Formula & Symmetry & Functional & Plasma frequency [eV] \\
\hline
monoclinic yttrium palladium silicide (Y$_{3}$Pd$_{7}$Si$_{4}$) & C2/m & ML-r2SCAN & 2.85 \\
cubic CaCs$_{2}$F$_{7}$Na$_{4}$Ni & F$\bar{4}$3m & ML-r2SCAN & 1.00 \\
Ti2Al8Pd10Pt5 & P4/mmm & ML-r2SCAN & 3.51 \\
BaCu4Sn12 & Im-3 & ML-r2SCAN & 3.34 \\
tetragonal lanthanum rhodium gold germanide (La$_{2}$RhAu$_{4}$Ge$_{3}$) & P$\bar{4}$m2 & ML-r2SCAN & 3.69 \\
NaCo3Ge4 & R-3m & ML-r2SCAN & 3.57 \\
tetragonal DyAgTl$_{2}$ intermetallic & I4/mmm & ML-r2SCAN & 5.03 \\
Sc4Zn2Ag & P21/m & ML-r2SCAN & 1.96 \\
tetragonal ScPd$_{2}$Pt intermetallic & P4/mmm & ML-r2SCAN & 4.71 \\
monoclinic Ca$_{4}$MgSTe$_{7}$Y$_{7}$ & C2/m & ML-r2SCAN+rVV10 & 1.97 \\
tetragonal CFe$_{2}$GeTh & P4mm & ML-r2SCAN & 1.84 \\
cubic MgIrAgZn intermetallic & F$\bar{4}$3m & ML-r2SCAN & 6.52 \\
La2CrIr3As4 & P-4m2 & ML-r2SCAN & 2.94 \\
tetragonal yttrium aluminum silver nitride (Y$_{2}$AlAgN) & P4/mmm & ML-r2SCAN & 3.85 \\
tetragonal MnFePd$_{6}$ intermetallic & P4/mmm & ML-r2SCAN & 5.39 \\
orthorhombic LaY$_{4}$Bi$_{5}$ intermetallic & Immm & ML-r2SCAN+rVV10 & 1.94 \\
orthorhombic copper selenide (Cu$_{11}$Se$_{3}$) & Amm2 & ML-r2SCAN & 3.30 \\
tetragonal Bi$_{7}$Pd$_{15}$Sb$_{2}$Y$_{14}$ & P4/mmm & ML-r2SCAN+rVV10 & 2.80 \\
YMnNi3B & P6/mmm & ML-r2SCAN & 3.18 \\
monoclinic scandium gold silicide (Sc$_{2}$AuSi$_{3}$) & P2/m & ML-r2SCAN & 3.33 \\
ScNi3In2 & Cmmm & ML-r2SCAN & 4.35 \\
monoclinic platinum silver telluride (Pt$_{4}$AgTe) & P2$_{1}$/m & ML-r2SCAN & 3.74 \\
Ca2InNi16 & R3m & ML-r2SCAN & 3.11 \\
tetragonal Nb$_{4}$NiRh intermetallic & I422 & ML-r2SCAN & 3.66 \\